BiCrO3Cl3 (P-1)
functional: ML-r²SCAN
shear modulus G: 7 GPa

SiGe (34.375% Ge)/SiGe (81.25% Ge) heterojunction on In0.3125Al0.25Ga0.4375As(110)
functional: ML-HSE06 + spin-orbit coupling
remark: this method failed a lab check
E_v(first layer) - E_v(second layer): -0.3 eV